Properties predicted by machine learning for materials that may not exist (not calculations).

[ML-r2SCAN with HSE06 band edges] CaSiAsP (I2₁2₁2₁), native phosphorus interstitial, under the most favorable growth conditions for the defect (remark: further charges may be stable): ΔHf (EF = E_VBM + Eg/2) = 1.58 eV
[ML-r2SCAN] TiVFe₂ (Fm3̄m), (110) slab: surface energy γ = 2.31 J/m^2
[ML-r2SCAN with hybrid band edges] amorphous La0.6Dy0.4O1.5 on GaN (remark: a learned potential made the glass; this method failed a lab check; 4f levels left out): ΔEc (La₀.₆Dy₀.₄O₁.₅ relative to GaN) = 1.56 eV
[ML-r2SCAN] Sr2CrO4 (I4/mmm): static dielectric constant = 27.9
[ML-r2SCAN+rVV10] Zr₂RhPtCuSn₂ (C2): ΔHf = -0.80 eV/atom
[ML-r2SCAN+U] CoBO3 (R-3c) (remark: without LO-TO splitting): ω_max(Γ) = 1276 cm-1
[ML-r2SCAN] Sn₅N₆ (P6₃/mcm): resistivity ρ at 300 K = 53 μΩ-cm
[ML-r2SCAN] ordered Ba₀.₅Sr₀.₅SnS₂O₈ (Pc): estimated band gap Eg = 4.64 eV
[ML-r2SCAN] Ba3Zr2O7 (I4/mmm): isotropic average of the lattice thermal conductivity tensor at 300 K without isotopic disorder (phonon Boltzmann equation, r2SCAN meta-GGA) = 3.24 W/(m·K)
[ML-r2SCAN with hybrid band edges] amorphous La2Sn2O7 on GaSb (remark: a learned potential made the glass; this method failed a lab check): ΔEc (La₂Sn₂O₇ relative to GaSb) = 0.66 eV
[ML-r2SCAN+rVV10] Rb₂HfI₆ (Fm3̄m), (111) slab, from the bulk band edges: IP = 5.83 eV
[ML-r2SCAN] SmCrLu₄ (Pbam), (010) slab: E_vac − EF = 3.13 eV
[ML-r2SCAN] Tc₃CoOs (Ama2): ΔHf = 0.04 eV/atom
[ML-HSE06] Ca₂Ni₃Cl₈ (C2/m), (310) slab, from the bulk band edges: IP = 7.33 eV
[an ML model of a learned potential] amorphous Ge25Si11Se44Te20: mass per unit volume = 4.23 g/cc
[an ML model of a dielectric-dependent hybrid + SOC] SrZr₀.₂₅Ge₀.₇₅O₃/Ba₀.₅Sr₀.₅TiO₃ heterojunction, pseudomorphic on NdGaO₃(001) (remark: this method failed a lab check): Ev(SrZr₀.₂₅Ge₀.₇₅O₃) - Ev(Ba₀.₅Sr₀.₅TiO₃) = -0.45 eV